A fitted model's guesses for real and hypothetical materials:

Ag2 Ba2 F2 S1 Se1 (space group P4mm, tetragonal)
functional: ML-DFT (r2SCAN)
high-frequency dielectric constant: 4.9

I4/mcm W₂B(101)/Fm3̄m MgS(100) contact
functional: ML-r²SCAN+rVV10 with HSE06 band edges
remark: this method failed a lab check
n-type barrier height: 1.0 eV